Surrogate-model predictions

I4/mcm Fe2B(001) on I4/m Ti5Te4(110) was studied in ML-r2SCAN+rVV10, where its W_sep equals 2.1 J/m2.

Within ML-r2SCAN+rVV10, Pm-3m PdCu3(110) with a Pm-3m YbIn(100) overlayer is found to have a W_sep of 3.16 J/m2.

P6/mmm YGa2(10-11) with a P63/mmc Pt2B(0001) overlayer was studied in ML-r2SCAN+rVV10, where its W_sep equals 3.39 J/m2.

P-3m1 La2O2Se(0001) on Fm-3m PbS(111) was studied in ML-r2SCAN+rVV10, where its W_sep equals 0.48 J/m2.